formula, symmetry, theory, result
barium gallate, Fd-3m, ML-r2SCAN, effective mass of a hole (m*_h) 3.12 m0
C6H8Br2F4N4Tc, C2/c, ML-r2SCAN+rVV10, effective mass of a hole (m*_h) 16.6 m0
Li2Co3MnO8, P-1, ML-r2SCAN+U, effective mass of a hole (m*_h) 4.1 m0
Lu2NiSnO6, R-3, ML-r2SCAN+U, effective mass of a hole (m*_h) 1.94 m0
HfAl4SnS10, Pmmn, ML-r2SCAN+rVV10, effective mass of a hole (m*_h) 1.18 m0
Ge12H11NO6, R-3m, ML-r2SCAN+rVV10, effective mass of a hole (m*_h) 1.81 m0
sodium tetrafluoroferrate, P4/mbm, ML-r2SCAN+U, effective mass of a hole (m*_h) 4.4 m0
GaNH3F3, Pbca, ML-r2SCAN+rVV10, effective mass of a hole (m*_h) 8.1 m0
K2Mg2CeS6, C2/m, ML-r2SCAN+rVV10, effective mass of a hole (m*_h) 2.18 m0
Hg2GeTe2PbSe12, P21, ML-r2SCAN+U, effective mass of a hole (m*_h) 1.48 m0
CrTa3(PO4)6, R3, ML-r2SCAN+U, effective mass of a hole (m*_h) 20.5 m0
Ba2SnTe2S2, P2_1/m, ML-r2SCAN+rVV10, effective mass of a hole (m*_h) 0.55 m0
C20H24N2O6S2, P-1, ML-r2SCAN+rVV10, effective mass of a hole (m*_h) 9.1 m0
K2BeSiSe4, P-1, "ML-r2SCAN, averaged at 300 K, over all directions", average hole effective mass 1.36 m0
In2MoWO8, Cmmm, ML-r2SCAN+U, effective mass of a hole (m*_h) 4.4 m0
SrCaTiO6, P312, ML-r2SCAN, effective mass of a hole (m*_h) 3.7 m0
Mg8Zn4NiSe7S6, Pna2_1, ML-r2SCAN, effective mass of a hole (m*_h) 3.04 m0
strontium yttrium niobate, Pn-3, ML-r2SCAN, effective mass of a hole (m*_h) 3.6 m0
Na3ScO(OH)4·2H2O, P-1, ML-r2SCAN+rVV10, effective mass of a hole (m*_h) 15.1 m0
C11H16Cl2O5S, P-1, ML-r2SCAN+rVV10, effective mass of a hole (m*_h) 12.7 m0
Mg2Ti(CN2)N2, P-3m1, ML-r2SCAN+rVV10, effective mass of a hole (m*_h) 0.94 m0
LiBe4As3, R3m, ML-r2SCAN, effective mass of a hole (m*_h) 0.41 m0
RaLaCaRuO6, P-1, ML-r2SCAN, effective mass of a hole (m*_h) 6.0 m0
Bi2O(TeO4)2, P-1, ML-r2SCAN, effective mass of a hole (m*_h) 4.3 m0